# Properties predicted by machine learning for known or invented materials

Sb (0001)/single-layer α-In2Se3 (octahedral In down) contact by ML-r2SCAN+rVV10 => unrelaxed W_sep 0.3 J/m2
Cu (100)/single-layer GaS contact by ML-r2SCAN+rVV10 => unrelaxed W_sep 0.7 J/m2
1T-TaSe2/single-layer MoSe2 contact by ML-r2SCAN+rVV10 => unrelaxed W_sep 0.3 J/m2
monolayer WS2 on Os(0001) by ML-r2SCAN+rVV10 => unrelaxed W_sep 1.3 J/m2
TiN (110)/single-layer GaS contact by ML-r2SCAN+rVV10 => unrelaxed W_sep 1.9 J/m2
Au (110)/single-layer PtS2 contact by ML-r2SCAN+rVV10 => unrelaxed W_sep 0.9 J/m2
Ca2N/single-layer Bi2Se3 contact by ML-r2SCAN+rVV10 => unrelaxed W_sep 2.8 J/m2
Al (111)/single-layer MoSSe (S side down) contact by ML-r2SCAN+rVV10 => unrelaxed W_sep 0.5 J/m2
NiAl (110)/single-layer PtS2 contact by ML-r2SCAN+rVV10 => unrelaxed W_sep 1.4 J/m2
V (110)/single-layer GaSe contact by ML-r2SCAN+rVV10 => unrelaxed W_sep 3.7 J/m2
Pt (100)/single-layer MoS2 contact by ML-r2SCAN+rVV10 => unrelaxed W_sep 1.7 J/m2
CuZn (110)/single-layer WSe2 contact by ML-r2SCAN+rVV10 => unrelaxed W_sep 0.6 J/m2
monolayer BiOCl on CoSi2(111) by ML-r2SCAN+rVV10 => unrelaxed W_sep 0.3 J/m2
monolayer Bi2Se3 on Rh(100) by ML-r2SCAN+rVV10 => unrelaxed W_sep 3.7 J/m2
Zn (10-10)/single-layer BiOI contact by ML-r2SCAN+rVV10 => unrelaxed W_sep 0.3 J/m2
monolayer arsenene on Bi(01-12) by ML-r2SCAN+rVV10 => unrelaxed W_sep 0.3 J/m2
Hf (0001)/single-layer WSSe (S side down) contact by ML-r2SCAN+rVV10 => unrelaxed W_sep 2.7 J/m2
TaN (100)/single-layer BiOCl contact by ML-r2SCAN+rVV10 => unrelaxed W_sep 1.2 J/m2
Bi (0001)/single-layer ZrNCl contact by ML-r2SCAN+rVV10 => unrelaxed W_sep 0.2 J/m2
Ag (110)/single-layer GaS contact by ML-r2SCAN+rVV10 => unrelaxed W_sep 0.5 J/m2
Ti2CCl2/single-layer TiS3 contact by ML-r2SCAN+rVV10 => unrelaxed W_sep 0.3 J/m2
Pb (111)/single-layer HfS2 contact by ML-r2SCAN+rVV10 => unrelaxed W_sep 0.5 J/m2
TaSe2/single-layer InSe contact by ML-r2SCAN+rVV10 => unrelaxed W_sep 0.2 J/m2
Re (10-10)/single-layer GeSe contact by ML-r2SCAN+rVV10 => unrelaxed W_sep 3.9 J/m2